However they are worded, all statements below give machine-learned estimates of the named method's results, not calculations or measurements. Some random noise has been added.

ML-predicted hybrid DFT (HSE06) pairing energy for neutral pair from neutral constituents (isolated defects minus complex) for Cl replacing S neighboring F replacing S in 2H-tungsten disulfide: 0.7 eV.
ML-predicted hybrid DFT (HSE06) puts the E_b (neutral pair from neutral constituents, positive means attraction) for a platinum substitutional on gallium paired with iron in an interstitial position (Pt_Ga–Fe_i) in GaSb-I at about 1.7 eV.
The ML-predicted hybrid DFT (HSE06) data give the pair binding strength (energy by which the neutral pair lies below its separate neutral constituents) for the nearest-neighbour pair of a single La atom replacing W and a single Cr adatom in single-layer WSe2 as 2.30 eV.
Applied to interstitial Ta complexed with a P dopant on a Se site in 2H-tungsten(IV) selenide, ML-predicted hybrid DFT (HSE06) gives the association energy for neutral pair from neutral constituents (energy cost of separating the pair) as about 2.4 eV.
In the ML-predicted hybrid DFT (HSE06) description of a complex of a Cr-on-Zn substitution and a vanadium-on-Zn substitution in cubic zinc sulphide, the E_b (> 0 is attractive) for neutral defects is 1.51 eV.
Using ML-predicted hybrid DFT (HSE06), we find that the E_bind (> 0 is attractive) for neutral pair from neutral constituents for a defect pair of a vanadium-on-Sr substitution and a Cd-on-Ti substitution in antiferrodistortive strontium titanate is 4.36 eV.
The binding energy of the complex (neutral pair from neutral constituents, energy released on pairing) for interstitial Li next to interstitial Nb in C (Fd-3m), according to ML-predicted hybrid DFT (HSE06), is 3.4 eV.
The predicted association energy (energy released on pairing) for neutral pair from neutral constituents for Sb on La's site next to interstitial H in hexagonal La2O3 (P-3m1), using ML-predicted hybrid DFT (HSE06), is 1.35 eV.
For a pair made of a Ca dopant on a Zr site and W at an interstitial site (Ca_Zr–W_i) in hafnium zirconate (No. 7, modeled as an ordered alloy), the ML-predicted hybrid DFT (HSE06) binding energy (positive if they attract) (between neutral defects) is 6.08 eV.
